Estimated by a model fitted to DFT

compound; theory; work of interfacial separation [J m-2]
Pbca PdSe₂(001) on F4̄3m AlAs(100); estimated r²SCAN+rVV10; 0.63